Estimated by a model fitted to DFT

formula & theory & remark & work of separation [J/m²] \\
\hline
rhombohedral Ba$_3$As$_2$O$_8$(0001)/cubic lead sulfide (100) stack & surrogate r2SCAN+rVV10 & - & 0.4 \\
I4/mcm Ni2B(101) on Fm-3m Rh(111) & surrogate r2SCAN+rVV10 & - & 4.5 \\
hexagonal zinc(0001)/orthorhombic dicalcium silicate (100) stack & surrogate r2SCAN+rVV10 & this method failed a lab check: work of separation & 0.8 \\
I41md NbP(001) on Fd-3m Si(111) & surrogate r2SCAN+rVV10 & this method failed a lab check: work of separation & 3.8 \\